* 2L-TiTeSe<sub>4</sub>: ML-r²SCAN+rVV10 (remark: this method failed a lab check) work of separation 0.293 J m-2
* orthorhombic CsTh<sub>2</sub>I<sub>5</sub> [Pbcm, orthorhombic]: ML-r²SCAN+rVV10 hole mass 1.46 m_e
* rhombohedral Ca<sub>2</sub>TaSeO<sub>6</sub> [R3, rhombohedral], at 300 K: ML-r²SCAN+U isotopically pure lattice thermal conductivity 2.68 W/m·K
* orthorhombic LaAl [Cmcm, orthorhombic]: ML-PBEsol + spin-orbit coupling electron-phonon resistivity at 300 K 61 uOhm cm
* In0.5625Al0.125Ga0.3125As/In0.625Al0.375As0.8125P0.1875 on InP(001): ML-HSE06 + spin-orbit coupling (remark: this method failed a lab check) VBM of In<sub>0.5625</sub>Al<sub>0.125</sub>Ga<sub>0.3125</sub>As relative to In<sub>0.625</sub>Al<sub>0.375</sub>As<sub>0.8125</sub>P<sub>0.1875</sub> 0.19 eV
* orthorhombic Cs<sub>6</sub>PtGa<sub>4</sub>S<sub>10</sub> [Immm, orthorhombic]: ML-HSE06 estimated band-gap energy 3.20 eV
* Co3Ir [P4/mmm], (001) surface: ML-r²SCAN surface energy 2.58 J m-2
* tetragonal BiOCl(001)/trigonal SiO<sub>2</sub>(10-10) junction: ML-r²SCAN+rVV10 with HSE06 band edges VBM of BiOCl relative to SiO<sub>2</sub> 0.98 eV
* monoclinic Cu<sub>2</sub>GeS<sub>3</sub> (copper germanium sulfide) [Cc, monoclinic], Cu<sub>i</sub> migration, ion charge: 1, path: the easiest: ML-r²SCAN on a learned potential's paths E<sub>mig</sub> 0.13 eV
* amorphous SiO<sub>2</sub>/HfO<sub>2</sub> interface modified by an oxide layer of 50 at.% Mg and 50 at.% Tm on a cation basis: ML-r²SCAN (remark: a learned potential made the glass; this method failed a lab check; the HfO2 is largely crystalline) V<sub>t</sub> shift -0.286 V
* I-4 Cu2ZnGeTe4(001) on Imma Zn2SnO4(001) [spinel (100)]: ML-r²SCAN+rVV10 (remark: this method failed a lab check) work of separation 1.06 J m-2
* NaSnSe2 [Fm-3m]: ML-r²SCAN+rVV10 bulk modulus K 47.3 GPa